{"formula": "ZrVSi/InAs(001)", "xc": "ML-DFT (r2SCAN)", "interfacial energy per unit area (γ_int) [J/m^2]": -0.05}
{"formula": "α-FeSi2/CdS(000-1)", "xc": "ML-DFT (r2SCAN)", "interfacial energy per unit area (γ_int) [J/m^2]": 1.48}
{"formula": "HfPt3 on InAlAs2(001)", "xc": "ML-DFT (r2SCAN)", "interfacial energy per unit area (γ_int) [J/m^2]": 1.06}
{"formula": "PtTe/ZnTe(001)", "xc": "ML-DFT (r2SCAN)", "interfacial energy per unit area (γ_int) [J/m^2]": 0.66}
{"formula": "NiGa/4H-SiC(0001)", "xc": "ML-DFT (r2SCAN)", "interfacial energy per unit area (γ_int) [J/m^2]": 1.63}
{"formula": "YRh on ZnS(110)", "xc": "ML-DFT (r2SCAN)", "interfacial energy per unit area (γ_int) [J/m^2]": -0.87}
{"formula": "Be/AlP(110)", "xc": "ML-DFT (r2SCAN)", "interfacial energy per unit area (γ_int) [J/m^2]": 1.83}
{"formula": "Ni4B3 on c-BN(110)", "xc": "ML-DFT (r2SCAN)", "interfacial energy per unit area (γ_int) [J/m^2]": 3.93}
{"formula": "TaN on AlSb(001)", "xc": "ML-DFT (r2SCAN)", "interfacial energy per unit area (γ_int) [J/m^2]": -0.82}
{"formula": "PdCu/BP(110)", "xc": "ML-DFT (r2SCAN)", "interfacial energy per unit area (γ_int) [J/m^2]": 1.04}
{"formula": "CoSn2/SiGe(110)", "xc": "ML-DFT (r2SCAN)", "interfacial energy per unit area (γ_int) [J/m^2]": 0.69}
{"formula": "Au2Ga on Si(111), with segregated Te", "xc": "ML-DFT (r2SCAN)", "interfacial energy per unit area (γ_int) [J/m^2]": 0.46}
{"formula": "BePd/BAs(001)", "xc": "ML-DFT (r2SCAN)", "interfacial energy per unit area (γ_int) [J/m^2]": 0.99}
{"formula": "Mo3Si/6H-SiC(000-1)", "xc": "ML-DFT (r2SCAN)", "interfacial energy per unit area (γ_int) [J/m^2]": 2.23}
{"formula": "IrSi on ZnSe(110)", "xc": "ML-DFT (r2SCAN)", "interfacial energy per unit area (γ_int) [J/m^2]": 1.71}
{"formula": "NiSi on Ga2AsP(110)", "xc": "ML-DFT (r2SCAN)", "interfacial energy per unit area (γ_int) [J/m^2]": 1.30}